Estimates, from a fitted model

Columns: ML-estimated fundamental gap [electron volts]; ML-estimated modulus of elasticity [GPa]; ML-estimated enthalpy of formation [eV/atom]
Hg0.9Sr0.1S | 1.5 41 -0.43
Sr0.76Zn0.24O | 4.2 130 -2.75
NdZnTeP | 1.0 80 -1.16
Cs2BaSn3Bi8Te18 | 0.18 39 -0.43
AsSBr | 2.4 23 -0.34
Bi1.5Sb0.5Te2S (#166) | 0.28 49 -0.21
Ca2Sn6Ge5N16 | 2.3 210 -0.27
Bi0.12Sb1.88Se2.73S0.27 (#62) | 1.1 36 -0.25
LaLuS3 | 2.3 90 -2.39
Cs1.6Rb2.4Zr3Se14 | 1.9 27 -1.14
Cu3S4Sb0.51As0.49 | 1.0 77 -0.26
Lu0.4Tb0.6VO4 | 3.6 140 -3.16
Mn0.995W0.005Se2 (P63/mmc) | 1.5 73 -0.60
CsIn0.5W1.5O6 | 4.0 59 -2.25
AgIn3S5 | 1.8 55 -0.65
Na3SeBr | 3.2 35 -1.45
MnHg4Te5 | 0.41 37 -0.25
Ba0.6Sr0.4Ag2GeS4 | 2.0 48 -0.89
Sr3AsO | 1.5 90 -1.89
TmV2BiSe8 | 0.56 47 -0.83
Ga0.43Al0.57P | 2.4 130 -0.68
Zn2.26Cd0.74P2 | 1.1 80 -0.32
Os2O7 | 3.0 34 -0.81
AuBaS3Ti (#63) | 0.9 66 -1.49